Mg4 Rh3 Si1 (I4/mmm) by ML-r2SCAN → interband ε2 (1.5 eV) 21
Nb4 S8 Zr1 (P6₃/mmc) by ML-r2SCAN → interband ε2 (1.5 eV) 10
Ba2 Fe3 Ir1 (C2/m) by ML-r2SCAN → interband ε2 (1.5 eV) 17
Ga3 Hf1 Ni4 (P4/mmm) by ML-r2SCAN → interband ε2 (1.5 eV) 15
Y2AuGa3 (R-3m) by ML-r2SCAN → interband ε2 (1.5 eV) 22
Al12 La1 Sr16 (I4̄3m) by ML-r2SCAN → interband ε2 (1.5 eV) 22
Sb2 Sn3 Zn1 (P3̄m1) by ML-r2SCAN → interband ε2 (1.5 eV) 44
B1 Pt6 Sn2 (Fm3̄m) by ML-r2SCAN → interband ε2 (1.5 eV) 26
TaWRh2 (P4/mmm) by ML-r2SCAN → interband ε2 (1.5 eV) 24
BaSr2Zn2SnRh2 (P4/mmm) by ML-r2SCAN → interband ε2 (1.5 eV) 15
Sr4Ga6Fe6Cu (R-3m) by ML-r2SCAN → interband ε2 (1.5 eV) 21
La2 Ru2 Y3 (C2/m) by ML-r2SCAN → interband ε2 (1.5 eV) 25